Estimates, from a fitted model

Columns: ML-estimated temperature of fusion [K]; ML-estimated enthalpy of formation [eV/atom]
Al1 Ba2 Ho1 Se5 | 1594, -1.96
Ag1 Cs3 I6 Ni1 | 707, -1.06
Ir4 La3 | 1743, -0.68
B1 Si1 | 1546, -0.07
C$_{5.7}$Gd$_{0.3}$Cl$_4$O$_2$ | 615, -0.49
Cl4 S1 | 254, -0.30
Sb$_{1.8}$Yb$_{0.2}$S$_3$ | 905, -0.44
Cr1 Cu1 O2 S6 | 707, -0.58